Neural-network predictions for known or invented materials (not simulated directly)

a-ZrO$_{2}$/Al$_{3}$Re interface by ML-r2SCAN (remark: a learned potential made the glass; this method failed a lab check) -> effective work function 3.66 eV